# Learned estimates of DFT results for materials that may not exist (not first-principles results)

Calculations on Ti-terminated PbTiO3(100) with a Ta(110) overlayer with ML-r2SCAN+rVV10 with HSE06 band edges yield an n-SBH of 0.29 eV.

With ML-r2SCAN+rVV10 with HSE06 band edges, we obtain for V2O5(001) with an Ag(001) overlayer an n-SBH of 0.53 eV.

With ML-r2SCAN+rVV10 with HSE06 band edges, we obtain for KTaO3(110) with an Ir(111) overlayer an n-SBH of 0.14 eV.

Calculations on tetragonal zirconia-structured ZrO2(101) with a Cu(001) overlayer with ML-r2SCAN+rVV10 with HSE06 band edges yield an n-SBH of 1.56 eV.

Calculations on YAlO3(100) with a Re(0001) overlayer with ML-r2SCAN+rVV10 with HSE06 band edges yield an n-SBH of 3.21 eV.

Calculations on Zn(0001) on Sr-ended SrZrO3(101) (orthorhombic perovskite structure) with ML-r2SCAN+rVV10 with HSE06 band edges yield an n-SBH of 1.76 eV.

Calculations on CaTiO3(001) with a CuAu(101) overlayer with ML-r2SCAN+rVV10 with HSE06 band edges yield an n-SBH of 0.49 eV.

Calculations on ZnO(11−20) with an Os(0001) overlayer with ML-r2SCAN+rVV10 with HSE06 band edges yield an n-SBH of 0.21 eV.

Calculations on KCl(001) with a V(110) overlayer with ML-r2SCAN+rVV10 with HSE06 band edges yield an n-SBH of 1.43 eV.

With ML-r2SCAN+rVV10 with HSE06 band edges, we obtain for LaScO3(001) with a Sb(0001) overlayer an n-SBH of 3.31 eV.

Calculations on Hf-terminated SrHfO3(010) with a Co(0001) overlayer with ML-r2SCAN+rVV10 with HSE06 band edges yield an n-SBH of 2.58 eV.

With ML-r2SCAN+rVV10 with HSE06 band edges, we obtain for MgF2(101) with a Ga(010) overlayer an n-SBH of 3.36 eV.

With ML-r2SCAN+rVV10 with HSE06 band edges, we obtain for Ru(0001) on BaO-ended BaTiO3(001) (cubic perovskite structure) an n-SBH of 2.37 eV.

With ML-r2SCAN+rVV10 with HSE06 band edges, we obtain for BAs(110) with a Ru(0001) overlayer an n-SBH of 1.46 eV.

With ML-r2SCAN+rVV10 with HSE06 band edges, we obtain for PbF2(110) with a Ca(111) overlayer an n-SBH of 1.53 eV.

Calculations on Ta3N5(110) with a Bi(0001) overlayer with ML-r2SCAN+rVV10 with HSE06 band edges yield an n-SBH of 0.46 eV.

With ML-r2SCAN+rVV10 with HSE06 band edges, we obtain for Pb(001) on LiYF4(112) (scheelite structure) an n-SBH of 3.77 eV.

With ML-r2SCAN+rVV10 with HSE06 band edges, we obtain for Bi2O3(−101) with a Cu(111) overlayer an n-SBH of 1.50 eV.

Calculations on BaF2(111) with an AgMg(110) overlayer with ML-r2SCAN+rVV10 with HSE06 band edges yield an n-SBH of 2.24 eV.

With ML-r2SCAN+rVV10 with HSE06 band edges, we obtain for Sb2O3(100) with an Au(111) overlayer an n-SBH of 1.55 eV.

With ML-r2SCAN+rVV10 with HSE06 band edges, we obtain for Au(001) on Al2SiO5(101) (andalusite structure) an n-SBH of 3.36 eV.

With ML-r2SCAN+rVV10 with HSE06 band edges, we obtain for zinc blende-structured SiC(110) with an Os(0001) overlayer an n-SBH of 0.76 eV.

Calculations on Y2O3(110) with a Na(110) overlayer with ML-r2SCAN+rVV10 with HSE06 band edges yield an n-SBH of 1.39 eV.

With ML-r2SCAN+rVV10 with HSE06 band edges, we obtain for quartz-structured SiO2(0001) with a Cu(111) overlayer an n-SBH of 2.65 eV.

Calculations on Co(0001) on CaMoO4(112) (scheelite structure) with ML-r2SCAN+rVV10 with HSE06 band edges yield an n-SBH of 0.75 eV.

With ML-r2SCAN+rVV10 with HSE06 band edges, we obtain for ZnAl2O4(001) with a Sn(100) overlayer an n-SBH of 2.49 eV.

With ML-r2SCAN+rVV10 with HSE06 band edges, we obtain for LiNbO3(11−20) with a Cr(110) overlayer an n-SBH of 0.71 eV.

Calculations on CaF2(110) with a Sb(0001) overlayer with ML-r2SCAN+rVV10 with HSE06 band edges yield an n-SBH of 5.30 eV.

With ML-r2SCAN+rVV10 with HSE06 band edges, we obtain for Ta2O5(110) with a Nb(110) overlayer an n-SBH of 0.73 eV.

With ML-r2SCAN+rVV10 with HSE06 band edges, we obtain for NaTaO3(010) with a CuPd(110) overlayer an n-SBH of 0.79 eV.

Calculations on LaPO4(010) with a Ni(111) overlayer with ML-r2SCAN+rVV10 with HSE06 band edges yield an n-SBH of 3.64 eV.

With ML-r2SCAN+rVV10 with HSE06 band edges, we obtain for GaPO4(01−12) with a Be(0001) overlayer an n-SBH of 2.39 eV.